Learned estimates of DFT results for known or invented materials (not simulated directly).

CaLi3N4PSr (P21, No. 4) / ML-r2SCAN / low-frequency dielectric constant 13.8
Se4Sr3 (Fdd2, No. 43) / ML-r²SCAN and r²SCAN+rVV10 / low-frequency dielectric constant 12.1
Ag2Cs4PS8V (P1, No. 1) / ML-r²SCAN and HSE06 / low-frequency dielectric constant 7.2
BaInF5 (Pmc21) / ML-r2SCAN / low-frequency dielectric constant 9.9
FeO6Y3 (Cmc21, No. 36) / ML-r²SCAN, with HSE06's ε∞ / low-frequency dielectric constant 14.1
InRbSTe2 (P-4m2, No. 115) / ML-r²SCAN+rVV10 / low-frequency dielectric constant 11.6
Fe4Po3Rb6S14Sc6 (Pc, No. 7) / ML-r²SCAN and r²SCAN+rVV10 / low-frequency dielectric constant 14.6
K2Sc2As2O (I4/mmm) / ML-r²SCAN and PBEsol+U / low-frequency dielectric constant 19.6